Surrogate-model predictions

ML-r2SCAN+rVV10 predicts that cubic MgAu(110) grown on tetragonal TeO2(100) (remark: this method failed a lab check: work of separation) has a work of separation of 1.51 J/m².

ML-r2SCAN+rVV10 gives rhombohedral Ni3C(01-12) grown on trigonal Ag2BaS2(0001) (remark: this method failed a lab check: work of separation) a work of separation of 2.13 J/m².